Estimated by a model fitted to DFT

We ran estimated r²SCAN+rVV10 on a film of NbB2(0001) on Pt3Ge(101) and found that its W_sep is 5.05 J/m².
When Hf(0001) on PdSi(011) (MnP structure) is calculated with estimated r²SCAN+rVV10 (remark: this method has passed no lab check, and failed one on pairs that react), the W_sep is 3.72 J/m².
When a film of Sb2Te(0001) on Cr3C(010) is calculated with estimated r²SCAN+rVV10, the W_sep is 2.94 J/m².
When a film of Yb(100) on t-ZrO2(100) is calculated with estimated r²SCAN+rVV10 (remark: this method failed a lab check: work of separation), the W_sep is 1.32 J/m².
When a film of LuVO4(100) on MgI2(0001) is calculated with estimated r²SCAN+rVV10, the W_sep is 0.26 J/m².
We ran estimated r²SCAN+rVV10 on a film of YZn(110) on Al(100) and found that its W_sep is 2.32 J/m².
We ran estimated r²SCAN+rVV10 on a film of CrB(111) on Hf3Si2(100) and found that its W_sep is 3.64 J/m².
When a film of PrPt2(111) on GaAs(110) is calculated with estimated r²SCAN+rVV10 (remark: this method failed a lab check: work of separation), the W_sep is 2.01 J/m².
We ran estimated r²SCAN+rVV10 on a film of VNi3(001) on La2Sn2O7(100) (remark: this method failed a lab check: work of separation) and found that its W_sep is 1.95 J/m².
When Hf(0001) in contact with B-terminated NbB2(0001) (aluminium diboride type) is calculated with estimated r²SCAN+rVV10 (remark: this method has passed no lab check, and failed one on pairs that react), the W_sep is 7.2 J/m².
When a film of α-W(110) on NaI(100) is calculated with estimated r²SCAN+rVV10 (remark: this method failed a lab check: work of separation), the W_sep is 0.49 J/m².
When Pm-3m NbRh3(111) on I4/mmm Pa(110) is calculated with estimated r²SCAN+rVV10, the W_sep is 4.96 J/m².
When a film of IrGe(001) on Pd(111) is calculated with estimated r²SCAN+rVV10, the W_sep is 3.41 J/m².
When a film of SnS(100) on Pr2O2Te(101) is calculated with estimated r²SCAN+rVV10, the W_sep is 0.58 J/m².
We ran estimated r²SCAN+rVV10 on a film of YbIn(100) on SrNbO3(010) and found that its W_sep is 1.98 J/m².
We ran estimated r²SCAN+rVV10 on Pm-3m YPd3(110) on I4/mmm In(001) and found that its W_sep is 3.06 J/m².
We ran estimated r²SCAN+rVV10 on a film of Ni3P(100) on Cu2CdSiTe4(001) (remark: this method failed a lab check: work of separation) and found that its W_sep is 1.51 J/m².
We ran estimated r²SCAN+rVV10 on a film of Cd(0001) on α-W(111) and found that its W_sep is 2.5 J/m².
We ran estimated r²SCAN+rVV10 on Fddd TiSi2(010) on Pm-3m CsCl(100) (remark: this method failed a lab check: work of separation) and found that its W_sep is 0.63 J/m².
We ran estimated r²SCAN+rVV10 on a film of YPt3(110) on Pt3Si(10-1) and found that its W_sep is 3.82 J/m².
We ran estimated r²SCAN+rVV10 on a film of Ga(111) on NiB(010) and found that its W_sep is 2.22 J/m².
When a film of Sr3GeO(010) on BeO(11-20) is calculated with estimated r²SCAN+rVV10, the W_sep is 1.06 J/m².
When a film of TaO2(110) on HfH2(101) is calculated with estimated r²SCAN+rVV10, the W_sep is 1.9 J/m².
When a film of Bi(01-12) on CaTi2O4(010) is calculated with estimated r²SCAN+rVV10, the W_sep is 1.35 J/m².